# ML estimates

We ran ML-r2SCAN+U and HSE06 on triclinic MgHf4O8 (space group P1) and found that its highest longitudinal-optic (LO) polar mode frequency is 771 1/cm.

We ran ML-r2SCAN on triclinic CaMgP2O7 (space group P-1) and found that its highest longitudinal-optic (LO) polar mode frequency is 1251 1/cm.

When trigonal Hf2GeO6 (space group P-31c) is calculated with ML-r2SCAN, the highest longitudinal-optic (LO) polar mode frequency is 768 1/cm.

We ran ML-r2SCAN and r2SCAN+rVV10 on triclinic CdGaPSe (space group P1) and found that its highest longitudinal-optic (LO) polar mode frequency is 378 1/cm.

We ran ML-r2SCAN+rVV10 and r2SCAN on CdC10Ag2H8Br2 (space group Cmmm) and found that its highest longitudinal-optic (LO) polar mode frequency is 3082 1/cm.

We ran ML-r2SCAN+U and HSE06 on monoclinic MgNiZr2O6 (space group C2/c) and found that its highest longitudinal-optic (LO) polar mode frequency is 774 1/cm.

We ran ML-r2SCAN on orthorhombic BaGaF5 (space group P2_12_12_1) and found that its highest longitudinal-optic (LO) polar mode frequency is 599 1/cm.

We ran ML-r2SCAN on trigonal Sr5Ta4O15 (space group P-3c1) and found that its highest longitudinal-optic (LO) polar mode frequency is 872 1/cm.